Compound & Space group & Theory & Result \\
\hline
scheelite-type UGeO$_4$ & - & ML-r²SCAN+U shifted to the HSE06 gap & refractive index n (λ = 589 nm) 2.07 \\
Cs$_8$K$_3$Rb$_4$NaI$_{16}$ & P1, #1 & ML-r²SCAN+rVV10 shifted to the HSE06 gap & optical anisotropy Δn (589 nm) 0.0018 \\
Ta$_6$Nb$_{15}$Sn$_4$Pt$_3$Rh & P4/nmm, #129 & ML-DFT-r2SCAN & ρλ 18.2 ×10⁻¹⁶ Ω m² \\
Ba3Pd2Zn & Pnma & ML-DFT-r2SCAN & net magnetization 0.001 μB/atom \\